Surrogate-model predictions

- zinc telluride (ZnTe), (Ta_Zn–Hf_Zn) defect complex: estimated DFT-HSE06 (remark: shallow levels aren't counted) charge-state transition level (3+/2+) referenced to the VBM 1.06 eV
- 4H-SiC [P63mc], C on Si's site next to interstitial Cu: surrogate DFT-HSE06 E_bind (isolated defects minus complex) for neutral defects 1.55 eV
- diamond (carbon), (K_i–Ag_C) defect complex: ML-estimated DFT-HSE06 E_bind (isolated defects minus complex) for (Ag_C-K_i)′ formed from Ag_C′′ + K_i• 3.72 eV
- monoclinic gallium oxide, (W_Ga–Hf_Ga) defect complex: ML-estimated DFT-HSE06 E_bind (isolated defects minus complex) for neutral defects 0.07 eV
- silicon nitride (Si3N4) [P6_3/m], I–vacancy pair moving on the N sublattice, β-phase, q=-1: ML-estimated DFT-r2SCAN migration barrier 4.93 eV
- aluminum arsenide (AlAs), P interstitial migration, q=+1: ML-DFT-r2SCAN migration barrier 0.78 eV
- germanium (Ge), (Zn_Ge–Nb_Ge) defect complex: ML-predicted DFT-HSE06 E_bind (isolated defects minus complex) for neutral defects 1.66 eV
- rutile tin dioxide [P4_2/mnm], (Mo_Sn–Al_Sn) defect complex: ML-DFT-HSE06 E_bind (isolated defects minus complex) for (Al_Sn-Mo_Sn)× formed from Al_Sn′ + Mo_Sn• 0.57 eV